Rough figures, taken from calculations and perturbed at random

Q: What does approximate HSE06 give for a nearest-neighbor pair of a H atom at an interstitial site and a Zr_Al substitution in α-Al2O3?
A: The +2/0 thermodynamic level (from VBM) is 4.28 eV.

Task: estimate the approximate HSE06 result for C on N's site next to Mg on B's site in h-BN [P63/mmc] (remark: C_N–Mg_B(-1) has rearranged away from the named sites).
Answer: thermodynamic charge transition level (0/-1) from the valence band 2.1 eV

Q: What does approximate HSE06 give for F on the O sublattice and F on the O sublattice on neighbouring sites in hafnon (HfSiO4) (remark: F_O–F_O(0) has rearranged away from the named sites; the host may rearrange around F_O–F_O(0))?
A: The transition level above valence band (+2/0) is 4.97 eV.

Q: What does approximate HSE06 give for B occupying one Be site in the first coordination shell of a single B atom replacing Be in wurtzite BeO [P63mc] (remark: the host may rearrange around B_Be–B_Be(-4); B_Be–B_Be(-4) may not be converged)?
A: The thermodynamic charge transition level (-2/-4) from the valence band is 7.84 eV.

Task: estimate the approximate HSE06 result for a nearest-neighbor pair of substitutional strontium on the lanthanum sublattice and nitrogen at an oxygen site in hexagonal La2O3 (remark: N_O–Sr_La(+6) may not be converged; the host may rearrange around N_O–Sr_La(+4); N_O–Sr_La(+4) may not be converged).
Answer: thermodynamic charge transition level (+6/+4) from the valence band 0.6 eV

Task: estimate the approximate HSE06 result for interstitial F immediately neighbouring C occupying one O site in monoclinic HfO2 (remark: C_O–F_i(+1) can rearrange into a lower defect; C_O–F_i can rearrange into a lower defect).
Answer: +1/0 ionization level above the VBM 3.28 eV

Task: estimate the approximate HSE06 result for the Ca_Ga-F_i complex in wurtzite GaN (remark: Ca_Ga–F_i(0) can rearrange into a lower defect; Ca_Ga–F_i can rearrange into a lower defect).
Answer: energy of the 0/-1 transition above the valence band top 0.58 eV

Q: What does approximate HSE06 give for the C_Si-P_Si pair in SiGe, ordered as zinc blende (the real alloy is random) (remark: C_Si–P_Si(+1) can rearrange into a lower defect; C_Si–P_Si(0) can rearrange into a lower defect; at or just beyond a band edge in HSE06)?
A: The energy of the +1/0 transition above the valence band top is 1.06 eV.

Task: estimate the approximate HSE06 result for an In atom occupying a Ge site next to interstitial F in germanium.
Answer: ε(0/-2) − E_V 0.61 eV

Q: What does approximate HSE06 give for a single Nb atom replacing Zr directly beside C on the O sublattice in monoclinic ZrO2 (remark: the host may rearrange around C_O–Nb_Zr(+5); C_O–Nb_Zr(+5) may not be converged)?
A: The thermodynamic charge transition level (+5/+3) from the valence band is 1.97 eV.

Q: What does approximate HSE06 give for substitutional Mo on the In sublattice paired with a H atom at an interstitial site in bixbyite In2O3?
A: The ε(+4/+3) − E_V is 1.55 eV.

Task: estimate the approximate HSE06 result for N on O's site next to N on O's site in cubic Y2O3.
Answer: (+3/+2) level measured from the valence band maximum 1.91 eV

Task: estimate the approximate HSE06 result for the Ti_Si-C_i complex in 4H-SiC [P63mc].
Answer: thermodynamic 0/-1 level above the valence band 2.84 eV

Q: What does approximate HSE06 give for the Re_Mo-V_S complex in bulk 2H-MoS2?
A: The E(0/-1) − E_VBM is 0.72 eV.

Q: What does approximate HSE06 give for the first-neighbour pair formed by Nb on the W sublattice and the V_W defect in bulk 2H-WSe2 (remark: at or just beyond a band edge in HSE06)?
A: The position of the +1/0 level above the VBM is -0.27 eV.

Q: What does approximate HSE06 give for an extra, interstitial carbon atom beside a C_i interstitial in diamond?
A: The ε(+1/0) − E_V is 0.31 eV.

Task: estimate the approximate HSE06 result for a nearest-neighbor pair of a H_i interstitial and Mg on the Si site in α-quartz SiO2 (remark: Mg_Si–H_i(-3) is lower with its parts further apart; the host may rearrange around Mg_Si–H_i(-3); Mg_Si–H_i(-3) may not be converged).
Answer: location of ε(-1/-3) above the valence band edge 7.58 eV

Task: estimate the approximate HSE06 result for the nearest-neighbour configuration of the Sn-on-Zn substitution and the O vacancy in zincite (ZnO) (remark: Sn_Zn–v_O(+4) may not be converged).
Answer: ε(+4/+2) referenced to the valence band edge 0.37 eV

Task: estimate the approximate HSE06 result for the 1NN complex of the H interstitial with Ti occupying one Mg site in MgO [Fm-3m].
Answer: +1/0 charge-state transition energy above the VBM 4.45 eV

Task: estimate the approximate HSE06 result for a nearest-neighbor pair of an Y atom occupying a Zr site and Sr in place of one Hf atom in Hf0.5Zr0.5O2 in hafnia's polar orthorhombic form, with Hf and Zr in alternate (001) planes (remark: the host may rearrange around Sr_Hf–Y_Zr(0)).
Answer: 0/-1 level, VBM-referenced 1.07 eV

Task: estimate the approximate HSE06 result for the In_Si-Sn_Si complex in diamond cubic Si (remark: at or just beyond a band edge in HSE06).
Answer: +1/0 ionization level above the VBM -0.17 eV